Estimates for ideal, clean interfaces

When I4/mmm HfH2(101) on Pm-3m K3OI(100) is calculated with ML-predicted r2SCAN+rVV10 (remark: this method failed a lab check: work of separation), the interface separation energy is 1 J m⁻².

When a ZrSi2 (021)/RbHoS2 (10-14) stack is calculated with ML-predicted r2SCAN+rVV10 (remark: this method failed a lab check: work of separation), the interface separation energy is 0.6 J m⁻².

When an In (110)/PbSe (100) stack is calculated with ML-predicted r2SCAN+rVV10 (remark: this method failed a lab check: work of separation), the interface separation energy is 0.5 J m⁻².

When a CaAl4O7 (100)/ZnCN2 (100) stack is calculated with ML-predicted r2SCAN+rVV10, the interface separation energy is 1 J m⁻².

When a NiGe (001)/KBrO3 (11-20) stack is calculated with ML-predicted r2SCAN+rVV10 (remark: this method failed a lab check: work of separation), the interface separation energy is 1.3 J m⁻².

We ran ML-predicted r2SCAN+rVV10 on Ima2 Sr2In2O5(100) on Fm-3m LiI(100) and found that its interface separation energy is 0.7 J m⁻².

When F-43m GaSb(100) on Pnma GeS(100) is calculated with ML-predicted r2SCAN+rVV10, the interface separation energy is 0.4 J m⁻².

When a SrSnO3 (010)/GaAs (100) stack is calculated with ML-predicted r2SCAN+rVV10, the interface separation energy is 1.5 J m⁻².

When a CoO (100)/LaYO3 (100) stack is calculated with ML-predicted r2SCAN+rVV10, the interface separation energy is 1.1 J m⁻².

When a Nb4N5 (001)/AuBr (001) stack is calculated with ML-predicted r2SCAN+rVV10 (remark: this method failed a lab check: work of separation), the interface separation energy is 0.7 J m⁻².

We ran ML-predicted r2SCAN+rVV10 on a MgV2O6 (001)/ZrS2 (0001) stack and found that its interface separation energy is 0.3 J m⁻².

When an Ir2P (110)/NbPd3 (112) stack is calculated with ML-predicted r2SCAN+rVV10, the interface separation energy is 3.9 J m⁻².

When the interface between Pd (001) and Ti2N (111) is calculated with ML-predicted r2SCAN+rVV10 (remark: this method has passed no lab check, and failed one on pairs that react), the work of interfacial separation per unit area is 4 J m⁻².

When P4/mmm TiAl(101) on C2/c SnNb2O6(100) is calculated with ML-predicted r2SCAN+rVV10 (remark: this method failed a lab check: work of separation), the interface separation energy is 1 J m⁻².

We ran ML-predicted r2SCAN+rVV10 on R-3c GaF3(0001) on R-3 MgPdF6(0001) and found that its interface separation energy is 1.4 J m⁻².

We ran ML-predicted r2SCAN+rVV10 on a Mg (0001)/Cu2MgSiSe4 (110) stack (remark: this method failed a lab check: work of separation) and found that its interface separation energy is 0.6 J m⁻².

We ran ML-predicted r2SCAN+rVV10 on a LiTl (110)/Bi12GeO20 (100) stack (remark: this method failed a lab check: work of separation) and found that its interface separation energy is 1.2 J m⁻².

When a MgAu (110)/LaGaO3 (001) stack is calculated with ML-predicted r2SCAN+rVV10 (remark: this method failed a lab check: work of separation), the interface separation energy is 1.5 J m⁻².

We ran ML-predicted r2SCAN+rVV10 on P63/mmc NiAs(10-11) on Cmcm CaTi2O4(010) and found that its interface separation energy is 2.1 J m⁻².

We ran ML-predicted r2SCAN+rVV10 on the interface between RuAl (110) and TaN-terminated ε-TaN-type TaN (11−21) (remark: this method has passed no lab check, and failed one on pairs that react) and found that its work of interfacial separation per unit area is 3.4 J m⁻².

We ran ML-predicted r2SCAN+rVV10 on the interface between Sb (0001) and PtCoO2 (01−12) (remark: this method has passed no lab check, and failed one on pairs that react) and found that its work of interfacial separation per unit area is 0.9 J m⁻².

When a VH2 (110)/Ti3AlC (110) stack is calculated with ML-predicted r2SCAN+rVV10, the interface separation energy is 4.9 J m⁻².

We ran ML-predicted r2SCAN+rVV10 on an AlN (10-10)/Si2N2O (010) stack and found that its interface separation energy is 4.3 J m⁻².

When a PdCoO2 (0001)/monoclinic MoO2 (010) stack is calculated with ML-predicted r2SCAN+rVV10, the interface separation energy is 2.7 J m⁻².

When Sr(111) on BaO-ended BaTiO3(001) (cubic perovskite structure) is calculated with ML-predicted r2SCAN+rVV10 (remark: this method failed a lab check: a work of adhesion's change between two substrates), the work of interfacial separation per unit area is 0.4 J m⁻².

When a TaN (10-10) [P-6m2]/Pd13Te3 (100) stack is calculated with ML-predicted r2SCAN+rVV10, the interface separation energy is 1.8 J m⁻².

We ran ML-predicted r2SCAN+rVV10 on a Ni3P (100)/Nd (0001) stack and found that its interface separation energy is 3.3 J m⁻².

When P63/mmc Ti2GaN(0001) on Pm-3m FeNi3(111) is calculated with ML-predicted r2SCAN+rVV10, the interface separation energy is 5.7 J m⁻².

When I41md NbAs(001) on I4/mcm Ta5Si3(110) is calculated with ML-predicted r2SCAN+rVV10, the interface separation energy is 5.4 J m⁻².

When a PrAlO3 (10-14)/RbI (100) stack is calculated with ML-predicted r2SCAN+rVV10, the interface separation energy is 0.3 J m⁻².

We ran ML-predicted r2SCAN+rVV10 on a CrSb (10-10)/CaMg2As2 (10-11) stack (remark: this method failed a lab check: work of separation) and found that its interface separation energy is 0.5 J m⁻².

When Pnma IrGe(011) on P42/mnm IrO2(101) is calculated with ML-predicted r2SCAN+rVV10, the interface separation energy is 1.8 J m⁻².